orthorhombic Ta6W5Rh(013) in Immm, orthorhombic was studied in ML-r²SCAN, where its E_surf equals 3.33 J/m^2.
Within ML-r²SCAN, cubic CaHfBr6 in Fm-3m, cubic is found to have a static k value of 6.52.
Within ML-HSE06, a-Si–Al–Ti–O–N (29.7 at.% Si, 5.3 at.% Al, 2.6 at.% Ti, 41.8 at.% O and 20.6 at.% N) (remark: a learned potential made the glass) is found to have a predicted bandgap energy with band tails included of 3.32 eV.
Within ML-r2SCAN+rVV10, the fcc Pd(110)/apatite Ca5P3O12F(0001) interface (remark: this method failed a lab check) is found to have an ideal work of separation of 0.84 J/m^2.
The (110) surface of Ca2Si3O8 in C2/m (from the bulk band edges) was studied in ML-HSE06, where its ionization potential (IP) equals 7.37 eV.
Within ML-HSE06 on a learned potential's paths, F migration by the interstitial mechanism in Ba5(AsO4)3F in P63/m (charge: -1, path: the easiest) is found to have a diffusion barrier of 0.19 eV.
Within ML-r²SCAN, orthorhombic Ag4Mg3O5 in Pmc2_1, orthorhombic is found to have a predicted band-gap energy of 0.17 eV.
Within ML-r2SCAN+D3, amorphous Si45Se31Sb24 (remark: a learned potential made the glass) is found to have a predicted E_gap (excl. tail states) of 1.39 eV.
amorphous Sb80La16Sr4 oxide was studied in ML-r²SCAN (remark: a learned potential made the glass), where its predicted bandgap energy with band tails included equals 2.67 eV.
Within ML-r2SCAN+rVV10, hexagonal GeCoTe(21-32) in P-6m2, hexagonal is found to have a WF of 4.67 eV.
Within ML-r2SCAN+rVV10, monoclinic Al2Te5(001) in P2_1/c, monoclinic is found to have an E_surf of 0.16 J/m^2.
triclinic ZnHgH18C20N12 in P-1, triclinic was studied in ML-HSE06, where its predicted band-gap energy equals 4.37 eV.
Within ML-HSE06 + SOC, In0.125Al0.125Ga0.75As0.4375Sb0.5625/In0.1875Al0.8125As on In0.5Ga0.5As(110) (remark: this method failed a lab check) is found to have a VBM of the first layer relative to the second layer of 0.88 eV.
A dilute Ru solute in Ti in P6/mmm was studied in ML-r²SCAN, where its impurity solution energy relative to its pure element equals -0.37 eV.
amorphous Ta2O5-Y2O3-HfO2-SrO (38.1 mol% Y2O3, 17.7 mol% HfO2 and 5.3 mol% SrO, balance Ta2O5) was studied in ML-r2SCAN with HSE06's shift (remark: a learned potential made the glass; this method failed a lab check), where its predicted optical band gap (Tauc) equals 4.99 eV.
PbSb2B4O12 in C2/c was studied in ML-r²SCAN (remark: without LO-TO splitting), where its highest phonon wavenumber at q = 0 (without LO–TO splitting) equals 1369 cm⁻¹.